All results below come from a machine-learned surrogate that estimates what the named method would give; none is a calculation or measurement. Some random noise has been added.

For one Ca atom in place of a host Si atom adjacent to the Mg-on-Si substitution in SiGe (F-43m) (remark: all defects neutral), the pair binding energy expected from surrogate HSE06 is 0.82 eV.
Note that the surrogate HSE06 total vacancy-dopant binding energy for the vacancy-centred Ge2Be2V cluster in Si (remark: all defects neutral) is 4.3 eV.
Evaluating the sequential binding energy (energy with which the preformed neutral cluster holds one further neutral interstitial) for interstitial Fe bound to a monovacancy with two Be substituted in its first shell in Ge with surrogate HSE06 gives 2.2 eV.
Within the surrogate HSE06 approximation, the defect-pair binding energy for a defect pair in Si with S on a host lattice site next to substitutional W (remark: all defects neutral) takes the value 2.7 eV.
For the incremental interstitial binding energy of Ge containing Hf at an interstitial site attached to a cluster of three Al substituted next to a vacancy (remark: all defects neutral), surrogate HSE06 yields 2.1 eV.
At the surrogate HSE06 level, the stepwise interstitial binding energy for the S interstitial bound to the vacancy-dopant cluster Se4V in Si (Fd-3m) (remark: all defects neutral) is about 1.3 eV.
According to surrogate HSE06, the pairing energy (isolated neutral defects minus neutral pair, positive if bound) for an extra B atom between lattice sites directly beside Ru occupying one Ge site in germanium equals 2.75 eV.
According to surrogate HSE06, the pair binding energy (neutral charge states, negative if unbound) for Ta occupying one Si site immediately neighbouring an interstitial vanadium atom in SiGe, ordered as zinc blende (the real alloy is random) equals 2.0 eV.
At the surrogate HSE06 level, the sequential binding energy (energy with which the preformed neutral cluster holds one further neutral interstitial) for one Fe atom in an interstitial position added to the vacancy-centred Se3V cluster in germanium is 1.9 eV.
Turning to a monovacancy with three S and one In substituted in its first shell in Ge (remark: all defects neutral), the surrogate HSE06 total binding energy amounts to 7.1 eV.
We report the surrogate HSE06 binding energy (separated minus paired, all defects neutral) for the first-neighbour pair formed by the Au_Si substitutional defect and a single O atom replacing Ge in SiGe (F-43m) as about 1.6 eV.
Question: For a defect pair in SiGe (F-43m) with Pd at an interstitial site next to the Ag-on-Ge substitution (remark: all defects neutral), what is the pairwise binding energy in surrogate HSE06? Answer: 1.6 eV.
This section concerns the vanadium interstitial added to a vacancy decorated with two N on adjacent substitutional sites in Si (Fd-3m), whose trapping energy (energy released when the neutral cluster binds one more neutral interstitial) in surrogate HSE06 is 2.07 eV.
